Estimates for ideal, clean interfaces

Task: estimate the surrogate r²SCAN+rVV10 result for P-3m1 CaMg2Sb2(0001) on Fm-3m ZrO2(111).
Answer: work of separation 0.8 J m⁻²

Task: estimate the surrogate r²SCAN+rVV10 result for Fm-3m Al(100) on Cmcm NiB(111).
Answer: work of separation 2.65 J m⁻²

Task: estimate the surrogate r²SCAN+rVV10 result for CaS (100) on top of Ba2MgWO6 (100).
Answer: work of separation 1.55 J m⁻²

Task: estimate the surrogate r²SCAN+rVV10 result for Cr (110)/fluorite-type CdF2 (111) (remark: this method failed a lab check: a work of adhesion's change between two substrates).
Answer: work of separation 1.74 J m⁻²

Q: What does surrogate r²SCAN+rVV10 give for cubic GaN (110) on top of LaGaO3 (100)?
A: The work of separation is 2.45 J m⁻².

Q: What does surrogate r²SCAN+rVV10 give for YI3 (0001) on top of FeSi2 (110)?
A: The work of separation is 0.36 J m⁻².

Task: estimate the surrogate r²SCAN+rVV10 result for TaIr3 (100) on top of YB2 (10-10).
Answer: work of separation 6.28 J m⁻²

Q: What does surrogate r²SCAN+rVV10 give for P21/c Co2Al9(101) on R-3m NaRhO2(0001) (remark: this method failed a lab check: work of separation)?
A: The work of separation is 1.31 J m⁻².

Q: What does surrogate r²SCAN+rVV10 give for CoGa (110) on top of Ru4Si3 (001)?
A: The work of separation is 3.45 J m⁻².

Q: What does surrogate r²SCAN+rVV10 give for C2/c Pd5B2(100) on Fm-3m Ag(100)?
A: The work of separation is 2.48 J m⁻².

Task: estimate the surrogate r²SCAN+rVV10 result for MgAu (110) on top of LaPt2 (110).
Answer: work of separation 2.17 J m⁻²

Q: What does surrogate r²SCAN+rVV10 give for Rh (001)/TiSi2 (010) (C54 type) (remark: this method has passed no lab check, and failed one on pairs that react)?
A: The work of separation is 5.27 J m⁻².

Q: What does surrogate r²SCAN+rVV10 give for Pt (110) on top of La3TaO7 (110) (remark: this method failed a lab check: work of separation)?
A: The work of separation is 1.61 J m⁻².

Task: estimate the surrogate r²SCAN+rVV10 result for MoC (11-20) on top of ZrSe3 (001) (remark: this method failed a lab check: work of separation).
Answer: work of separation 1.4 J m⁻²

Task: estimate the surrogate r²SCAN+rVV10 result for P42/mnm MgF2(100) on I4/mcm CsN3(112).
Answer: work of separation 0.5 J m⁻²

Q: What does surrogate r²SCAN+rVV10 give for Pnma MoO3(100) on R-3m Th3N4(01-15)?
A: The work of separation is 1.57 J m⁻².

Q: What does surrogate r²SCAN+rVV10 give for Ti2O3 (11-20) on top of Ir (100)?
A: The work of separation is 3.12 J m⁻².

Q: What does surrogate r²SCAN+rVV10 give for Ru (0001)/Ti-terminated Mn5Si3-type Ti5Si3 (10−11) (remark: this method has passed no lab check, and failed one on pairs that react)?
A: The work of separation is 4.86 J m⁻².

Task: estimate the surrogate r²SCAN+rVV10 result for OsAl2 (001) on top of ε-GaSe (0001).
Answer: work of separation 0.65 J m⁻²

Q: What does surrogate r²SCAN+rVV10 give for P6/mmm VB2(10-11) on Im-3m W(100)?
A: The work of separation is 4.83 J m⁻².

Q: What does surrogate r²SCAN+rVV10 give for YPt3 (110) on top of Sr3Sn2O7 (100) (remark: this method failed a lab check: work of separation)?
A: The work of separation is 1.42 J m⁻².

Task: estimate the surrogate r²SCAN+rVV10 result for Co2Al9 (101) on top of AlN (0001)A (remark: this method failed a lab check: work of separation).
Answer: work of separation 3.83 J m⁻²

Q: What does surrogate r²SCAN+rVV10 give for SrMg (100) on top of Ti2GaN (0001)?
A: The work of separation is 2.43 J m⁻².

Q: What does surrogate r²SCAN+rVV10 give for ZnSb2O6 (100) on top of PbTe (110)?
A: The work of separation is 0.92 J m⁻².